According to ML-r2SCAN, Hf6Al5Au in Immm has a worst-axis ρ0λ of 20.0 ×10⁻¹⁶ Ω m².
At the ML-r2SCAN level, Pd6Ag2Si in C2/m shows a worst-axis ρ0λ of 18.8 ×10⁻¹⁶ Ω m².
At the ML-r2SCAN level, orthorhombic NbV4P2Ru8Pt in No. 71 shows a worst-axis ρ0λ of 42.3 ×10⁻¹⁶ Ω m².
At the ML-r2SCAN level, Ag2AlTeS2 in Cc shows a worst-axis ρ0λ of 72 ×10⁻¹⁶ Ω m².
At the ML-r2SCAN level, orthorhombic MgAg2Ga4 in No. 44 shows a worst-axis ρ0λ of 13.3 ×10⁻¹⁶ Ω m².
According to ML-r2SCAN, rhombohedral Ca6Y5N in No. 167 has a worst-axis ρ0λ of 67 ×10⁻¹⁶ Ω m².
At the ML-r2SCAN level, FeNi3As4 in P2/m shows a worst-axis ρ0λ of 18.7 ×10⁻¹⁶ Ω m².
According to ML-r2SCAN, tetragonal Sr2PdAs7 in No. 115 has a worst-axis ρ0λ of 59 ×10⁻¹⁶ Ω m².
According to ML-r2SCAN+U, rhombohedral NiPtS2 in No. 166 has a worst-axis ρ0λ of 36.9 ×10⁻¹⁶ Ω m².
At the ML-r2SCAN+rVV10 level, tetragonal Bi2Sb in No. 139 shows a worst-axis ρ0λ of 12.7 ×10⁻¹⁶ Ω m².
At the ML-r2SCAN+rVV10 level, monoclinic TiTe3MoAsS3 in No. 12 shows a worst-axis ρ0λ of 191 ×10⁻¹⁶ Ω m².
At the ML-r2SCAN level, orthorhombic Zr5Si2As2 in No. 64 shows a worst-axis ρ0λ of 49.9 ×10⁻¹⁶ Ω m².